An O vacancy (VO) in B₃AlO₆ (Cmc2₁) was studied in ML-HSE (remark: further charges may be stable), where its transition level above valence band (0/-1) equals 6.70 eV.
Within ML-r2SCAN+rVV10, Ni3Sn2S2 (P1) is found to have a predicted band gap of 0.00 eV.
Within ML-r²SCAN, Na₄LiInO₄ (Pmmn) is found to have a shear modulus of 26.8 GPa.
Within ML-r²SCAN, SrCaIn₆Sb₂O₁₆ (Cmmm) is found to have an energy of formation of -2.01 eV per atom.